Compound; Functional; Valence band discontinuity ΔE_v (positive if higher in Sr3SiO5) [eV]
film of tetragonal Sr3SiO5(101) on monoclinic ZrS3(001); ML-r²SCAN+rVV10 with HSE06 band edges; 0.23